Formula	Symmetry	Case	Method	Remark	Result
orthorhombic cesium nickel aluminum fluoride (CsNiAlF6)	Imma	-	ML-DD-r2SCANH with spin-orbit coupling	-	excess of the least direct gap over the band gap by DD-r2SCANH 0.015 eV
trigonal Ac2S2Te	P-3m1	-	ML-r2SCAN+rVV10	-	Poisson ratio 0.309
rhombohedral Ti3TaCo4 intermetallic	R-3m	-	ML-r2SCAN	-	daylight through a 10 nm film 21.6 %
tetragonal MgAl4V intermetallic	P4/nmm	-	ML-r2SCAN+rVV10	-	elastic constant (C33) 139 GPa
tetragonal palladium gold germanide (Pd4Au3Ge)	P4/mmm	-	ML-r2SCAN	-	elastic constant (C12) 128 GPa
rhombohedral potassium sulfide (KS)	R-3m	-	ML-r2SCAN+rVV10	-	mean sound speed 2.53 km/s
monoclinic K2O10Si3V3	C2/c	-	ML-r2SCAN+U	-	density 3.50 g/cm³
BeZn2Se3	Cc	-	ML-r2SCAN+rVV10 and r2SCAN	-	total infrared intensity 1706 km/mol
rhombohedral Al13Hf2NaSiTa2	R3m	-	ML-r2SCAN	-	reflectance (450 nm) 57.2 %
tetragonal PdPt2Au intermetallic	P4/mmm	-	ML-r2SCAN	-	interband ε2 (3 eV) 10.6
CdSnAsP	I212121	Ag on Cd's site, in the growth that favours it most	ML-r2SCAN with HSE06 band edges	further charges may be stable	formation energy with Fermi level at valence band top (charge -1) 1.18 eV
monoclinic calcium zirconium sulfide (Ca2Zr3S8)	C2/m	at a temperature of 300 K	ML-r2SCAN	-	lattice thermal conductivity in 100 nm grains 2.15 W/(m K)
orthorhombic As16Ba4Cu6O53	Amm2	-	ML-r2SCAN	-	vibrational free energy (200 K) 64.1 meV/atom
orthorhombic Y2PdAuNi4 intermetallic	Amm2	-	ML-r2SCAN	-	interband ε2 (2 eV) 22.1
monoclinic Al18Au5HgLiMg11O41	P2/m	-	ML-r2SCAN with spin–orbit coupling	-	valence spin splitting coefficient α 0.0000 eV Å
C10H7Br2TiO2	P1	-	ML-r2SCAN with spin–orbit coupling	-	r2SCAN gap with the coupling 1.87 eV